Machine-learning estimates, not calculations

Formula; Functional; Remark; Work of separation [J/m²]
Fm-3m Co2MnSn(100) on I-43d Cu15Si4(100); ML-r²SCAN+rVV10; -; 3.8
orthorhombic Pt2Ge3(100)/FeB-type ZrGe(001) stack; ML-r²SCAN+rVV10; -; 2.63
A15 Nb3Te(111)/hexagonal SrAgP(0001) stack; ML-r²SCAN+rVV10; this method failed a lab check: work of separation; 2.51
hexagonal Zr5Al3C(10-11)/cubic RbH(110) stack; ML-r²SCAN+rVV10; this method failed a lab check: work of separation; 1.02
delafossite PtCoO2(0001)/tetragonal AlInP2(001) [zincblende (100)] stack; ML-r²SCAN+rVV10; this method failed a lab check: work of separation; 3.51
bcc Nb(100)/orthorhombic NbB(010) stack; ML-r²SCAN+rVV10; -; 6.47
La(111)/V-ended aluminium diboride-type VB2(0001) interface; ML-r²SCAN+rVV10; this method has passed no lab check, and failed one on pairs that react; 3.08
Pnma BaH2(001) on R-3m KNdTe2(0001); ML-r²SCAN+rVV10; -; 0.35